> what's the room-temperature ML-estimated hardness of aluminum monoselenide (AlSe)?
0.55 GPa
Bi₀.₅Sb₀.₅B₃O₆ (RT): ML-estimated band-gap energy = 4.00 eV